Estimated by a model fitted to DFT

Crystal & Symmetry & Case & Method & Remark & Result \\
\hline
SiC & P63mc & -1 state of As(C) diffusing via V(C), 4H & surrogate HSE06 & - & hopping barrier for long-range diffusion 3.87 eV \\
monoclinic HfO2 & - & As_O-W_Hf pair & ML-estimated HSE06 & shallow levels aren't counted & thermodynamic charge transition level (0/-1) from the valence band 3.86 eV \\